Surrogate-model predictions

Formula	Space group	System	Method	Remark	Result
wurtzite ZnO	P63mc	complex of Cu substituting for Zn and Ge replacing a Zn atom	ML-estimated HSE06	-	neutral binding energy 0.62 eV
C	Fd-3m	substitutional Sn on the C site next to an interstitial Fe atom	ML-predicted HSE06	-	pair binding energy (Sn_C(0) + Fe_i(+2) → Sn_C–Fe_i(+2)) 0.79 eV
Ga2O3	C2/m	vacancy-mediated arsenic diffusion, β-phase, on O's site, paired with a vacancy of O, charge -1	ML-predicted r2SCAN	-	migration energy 3.63 eV
rutile GeO2	P42/mnm	nearest-neighbor pair of Zr substituting for Ge and substitutional W on the Ge sublattice	ML-HSE06	shallow levels aren't counted	ε(+2/+1) − E_V 2.62 eV
zircon-type HfSiO4	-	substitutional Mn on the Si site and the Ba-on-Hf substitution on neighbouring sites	ML-predicted HSE06	shallow levels aren't counted	-4/-5 ionization level above the VBM 7.24 eV
α-quartz SiO2	P3221	nearest-neighbor pair of zinc replacing a silicon atom and substitutional tellurium on the oxygen sublattice	ML-predicted HSE06	-	binding energy (positive if they attract) (Fermi level at the conduction band's bottom) 0.58 eV
zinc-blende ZnS	-	Ca on Zn's site next to interstitial Li	ML-estimated HSE06	-	complex binding energy for total charge +1 0.18 eV
Si2N2O	Cmc21	P on interstitial sites [+5], orthorhombic	ML-r2SCAN	-	kinetic barrier to long-range diffusion 2.18 eV
monoclinic HfO2	-	V_O-Cu_i pair	surrogate HSE06	shallow levels aren't counted	0/-1 transition level relative to the CBM (downward) 0.76 eV
4H-SiC	-	Be_Si-Ni_i complex	surrogate HSE06	-	fixed-charge binding energy for Be_Si(0) + Ni_i(+1) → Be_Si–Ni_i(+1) 2.14 eV
HfZrO4	Pc	complex of arsenic substituting for hafnium and sodium replacing a zirconium atom, an ordered alloy	ML-predicted HSE06	shallow levels aren't counted	+1/0 level relative to the VBM 0.79 eV
alpha-Al2O3	R-3c	Fe_Al substitution paired with a H atom at an interstitial site	estimated HSE06	-	pair binding energy (Fe_Al(+1) + H_i(+1) → Fe_Al–H_i(+2)) -0.21 eV
SiGe, ordered as zinc blende (the real alloy is random)	-	Bi_Ge-Sb_Si pair	ML-predicted HSE06	-	charge-neutral pair binding energy 0.12 eV
germanium	-	Sn_Ge–V_Ge complex [0]	ML-predicted HSE06	-	activation energy for migration 1.12 eV
β-Si3N4	-	arsenic atom occupying a nitrogen site paired with a boron atom occupying a silicon site	surrogate HSE06	-	binding energy of the complex formed via As_N(+2) + B_Si(0) → As_N–B_Si(+2) 2.83 eV
zinc-blende GaP	F-43m	Cd at a Ga site paired with In in place of one Ga atom	ML-predicted HSE06	-	binding energy with pair and constituents neutral -0.01 eV